These calculated values have been blurred a little, so none is exact

Compound	Symmetry	System	Functional	Remark	Result
monoclinic HfO2	P21/c	Nb_Hf-Si_Hf complex	approximate HSE06	-	binding energy (positive if they attract) (Fermi level at the host's own trapped hole's level) 0.36 eV
α-quartz SiO2	-	nearest-neighbor pair of hafnium at a silicon site and boron replacing a silicon atom	approximate HSE06	-	fixed-charge binding energy (q = 0) 0.27 eV
wurtzite GaN	-	H interstitial beside substitutional Zn on the Ga sublattice	approximate HSE06	-	complex binding energy with E_F at the conduction band's bottom 0.4 eV
4H-SiC	-	Ga_Si-S_C complex	approximate HSE06	-	stabilization energy of the pair in Ga_Si(-1) + S_C(+1) → Ga_Si–S_C(0) 1.21 eV
wurtzite ZnO	-	Mg-on-Zn substitution and the V_O defect side by side	approximate HSE06	-	defect-pair binding energy for Mg_Zn(0) + v_O(+2) → Mg_Zn–v_O(+2) -0.95 eV
α-Al2O3	R-3c	C on O's site next to a vacancy of O	approximate HSE06	-	neutral-state association energy 1.19 eV
monoclinic ZrO2	-	La on Zr's site next to La on Zr's site	approximate HSE06	the host may rearrange around La_Zr–La_Zr(0)	binding energy associated with La_Zr(0) + La_Zr(0) → La_Zr–La_Zr(0) 0.55 eV